Estimated by a model fitted to DFT

## β-Si3N4, Zr_Si substitution beside a Ti_Si substitution
ML-estimated HSE06 results
remark: shallow levels aren't counted
ε(0/-1) referenced to the valence band edge: 3.48 eV

## monoclinic ZrO2 (space group P21/c), nearest-neighbour pair of W occupying one Zr site and a single S atom replacing O
ML-HSE06 results
remark: shallow levels aren't counted
ε(+4/+2) − E_V: 1.5 eV

## wurtzite AlN (space group P63mc), substitutional Si on the Al sublattice beside a Sb_Al substitution
ML-HSE06 results
remark: shallow levels aren't counted
+3/+1 level relative to the VBM: 2.95 eV

## HfSiO4 (space group I41/amd), substitutional Ga on the Si site immediately neighbouring the In_Si substitutional defect
ML-estimated HSE06 results
remark: shallow levels aren't counted
-1/-2 level, VBM-referenced: 1.37 eV

## α-Al2O3, Be substituting for Al paired with the O vacancy
estimated HSE06 results
remark: shallow levels aren't counted
E(+2/+1) − E_VBM: 0.41 eV

## 4H-SiC, Cr at an interstitial site and substitutional C on the Si site side by side
ML-predicted HSE06 results
remark: shallow levels aren't counted
location of ε(+1/0) above the valence band edge: 2.34 eV

## BN (space group F-43m), S substituting for N and Ti on the B sublattice on neighbouring sites
ML-predicted HSE06 results
remark: shallow levels aren't counted
position of the +2/+1 level above the VBM: 2.56 eV

## tetragonal SrTiO3 (space group I4/mcm), Ca_Ti substitution next to W in place of one Sr atom
ML-HSE06 results
remark: shallow levels aren't counted
0/-1 charge-state transition energy above the VBM: 3.03 eV

## rutile (TiO2), interstitial H next to interstitial N
ML-HSE06 results
remark: shallow levels aren't counted
+5/+4 ionization level above the VBM: 0.34 eV

## HfO2 (space group Pca21), nearest-neighbour pair of the Na_Hf substitutional defect and interstitial Be
estimated HSE06 results
remark: shallow levels aren't counted
energy of the +2/+1 transition above the valence band top: 0.55 eV

## HfZrO4 (space group Pc), In_Hf-O_i complex, an ordered alloy
estimated HSE06 results
remark: shallow levels aren't counted
+2/+1 ionization level above the VBM: 0.58 eV

## silicon, nearest-neighbour configuration of an interstitial N atom and the Co interstitial
estimated HSE06 results
remark: shallow levels aren't counted
E(+1/0) − E_VBM: 0.19 eV